# A fitted model's guesses for possibly hypothetical materials (not calculations)

Crystal & Space group & System & Method & Remark & Result \\
\hline
tetragonal InMgLuLiN$_3$ & P4$_2$/nmc & - & ML-r²SCAN & - & bulk modulus 127 GPa \\
TaMoN2 & Pnma & (010) surface & ML-r2SCAN+rVV10 & - & E$_{surf}$ 2.44 J/m2 \\
tetragonal Pt$_2$CuY & P4/nmm & copper–platinum anti-site defect pair, charge: 0 & ML-r²SCAN & - & antisite pair formation energy (nearby sites) 0.63 eV \\
monoclinic CeCsBr$_6$ & C2/m & - & ML-r2SCAN+rVV10 & - & effective hole mass 2.32 m₀ \\
β-Ga$_{0.5}$Al$_{1.5}$O$_3$–β-Ga$_{1.5}$In$_{0.5}$O$_3$ heterointerface, pseudomorphic on β-Al$_{0.5}$Ga$_{1.5}$O$_3$(010) & - & - & an ML model of a dielectric-dependent hybrid with spin–orbit coupling & this method failed a lab check & valence band discontinuity ΔE$_v$ (positive if higher in the first layer) -0.22 eV \\
tetragonal Ta$_2$CaLi$_2$O$_7$ & I$\bar{4}$m2 & - & ML-r²SCAN & - & predicted band-gap energy 2.75 eV \\
tetragonal TiAl (110)/Ag$_2$SeS$_4$ (011) (Fddd) interface & - & - & ML-r2SCAN+rVV10 & this method failed a lab check & work of separation W$_{sep}$ 3.52 J/m2 \\
monoclinic ZnCu$_2$SiS$_4$ & Pc & lithium dopant on a zinc site & ML-HSE06 & further charges may be stable & (0/-1) acceptor level above the valence band 0.15 eV \\
Y3In5S12 & C2/m & interstitial S, in the growth that favours it most & ML-r2SCAN with HSE06 band edges & further charges may be stable & ΔH$_f$ (E$_F$ = E$_{VBM}$ + E$_g$/2) 0.90 eV \\
amorphous Al58In22P14Si6 oxide & - & - & ML-r2SCAN+rVV10 & a learned potential made the glass & elastic modulus (E) 114 GPa \\
MgSb2H2F14 & Pnma & Mg migration by the vacancy mechanism, charge: 2, path: the easiest & ML-r2SCAN on a learned potential's paths & - & E$_m$ 1.79 eV \\
monoclinic Ta$_{12}$Cu$_5$N$_{20}$ (001) & C2/m & - & ML-RPBE & - & energy of nitrogen adsorption with the revised Perdew–Burke–Ernzerhof (RPBE) functional 1.01 eV \\